Estimated by a model fitted to DFT

| crystal | symmetry | system | method | remark | result |
|---|---|---|---|---|---|
| monoclinic ZrO2 | P21/c | Mg at a site normally held by Zr and an interstitial Ni atom on neighbouring sites | estimated HSE06 | shallow levels aren't counted | transition level below conduction band (+2/+1) 4.54 eV |
| wurtzite AlN | - | Ca on Al's site next to P on N's site | surrogate HSE06 | shallow levels aren't counted | CBM-referenced depth of ε(+1/0) 4.08 eV |